Machine-learning estimates, not calculations

Crystal	Functional	Remark	Work of separation [J/m2]
PtSi (101) deposited on CaGa4O7 (110)	ML-predicted r2SCAN+rVV10	this method failed a lab check: work of separation	1.63
FePd (101) deposited on Cu3AsS4 (010)	ML-predicted r2SCAN+rVV10	this method failed a lab check: work of separation	1.82
AlF3 (11-20) deposited on AlAs (110)	ML-predicted r2SCAN+rVV10	-	0.79
C2/m TaTe2(20-1) on P-3m1 CaZn2As2(0001)	ML-predicted r2SCAN+rVV10	this method failed a lab check: work of separation	0.44